{"compound": "Fe6Ti (02-27) surface", "space_group": "R-3m", "method": "ML-r2SCAN", "surface energy [J/m^2]": 2.53}